Rough figures, taken from calculations and perturbed at random.

The metastable transition level above valence band (0/-1) for Mg substituting for Ti (MgTi) in rutile (titanium dioxide) (remark: sensitive to the host's soft mode), according to approximate HSE06 hybrid DFT, is about 0.50 eV.
System: Ta on Hf's site next to a vacancy of Hf in HfZrO4 (Pc, an ordered alloy); functional: approximate r2SCAN meta-GGA; metastable transition level above valence band (-2/-3): about 0.9 eV.
[approximate r2SCAN meta-GGA] The metastable transition level above valence band (-1/-2) for interstitial O next to interstitial O in HfO2 (Pca21) is 0.7 eV.
Property: metastable transition level above valence band (-1/-2); system: Ga on Al's site next to Ge on Al's site in alpha-Al2O3 (R-3c); approximate r2SCAN meta-GGA value: about 7.4 eV.
What does approximate r2SCAN meta-GGA give for the metastable transition level above valence band (-1/-2) of a Be–Si defect pair (BeB–SiB) in h-boron nitride (#194) (remark: Be_B–Si_B(-2) may not be converged)? about 4.24 eV.
Density functional theory with approximate HSE06 hybrid DFT puts the metastable transition level above valence band (+2/+1) for N on C's site next to interstitial H in 4H-SiC (P63mc) at about 1.80 eV.
For a Hf–vacancy defect pair (HfSi–VO) in quartz (silica) (#154) (remark: Hf_Si–v_O(+2) may not be converged), the approximate r2SCAN meta-GGA metastable transition level above valence band (+2/+1) is 2.93 eV.
Using approximate HSE06 hybrid DFT, we find that the metastable transition level above valence band (+4/+3) for a N–Si defect pair (NO–SiLa) in hexagonal lanthanum oxide (#164) is 1.5 eV.
Question: For a H–H defect pair (H$_{i}$–H$_{i}$) in Cu$_2$O (cuprous oxide) (#224), what is the metastable transition level above valence band (0/-1) in approximate HSE06 hybrid DFT? Answer: 2.1 eV.
The approximate r2SCAN meta-GGA data give the metastable transition level above valence band (+3/+2) for a F–vacancy defect pair (FO–VO) in zircon-type hafnium silicate as 3.19 eV.
With approximate r2SCAN meta-GGA, the metastable transition level above valence band (-3/-4) for a vacancy of O next to a vacancy of O in α-Al2O3 (R-3c) (remark: v_O–v_O(-4) may not be converged; the host may rearrange around v_O–v_O(-4)) is about 7.2 eV.
Note on Cu on Ga's site next to a vacancy of As in zinc-blende GaAs (F-43m): metastable transition level above valence band (0/-1) with approximate HSE06 hybrid DFT is about 0.5 eV.
